A fitted model's guesses for possibly hypothetical materials

crystal & symmetry & case & functional & remark & result \\
\hline
amorphous Al$_{0.9}$Nd$_{0.1}$O$_{1.29}$N$_{0.14}$/gallium nitride stack & - & - & ML-r²SCAN with hybrid band edges & a learned potential made the glass; this method failed a lab check; 4f levels left out & conduction band discontinuity (barrier for electrons) 2.29 eV \\
RaNiO2 & Cmcm & O vacancy & ML-r²SCAN with HSE06 band edges & further charges may be stable & charge-state transition level (+/0) referenced to the VBM 1.22 eV \\
Cs$_{2}$Zn$_{3}$(MoO$_{3}$)$_{4}$·2H$_{2}$O & C2/c & - & ML-r²SCAN+rVV10 & - & m$_{e}$* 9.7 mₑ \\
GeSiTeSe glass (atomic ratio Ge:Si:Te:Se = 16:9:65:10) & - & - & ML-r²SCAN+D3 & a learned potential made the glass & predicted band gap excluding tail states 1.07 eV \\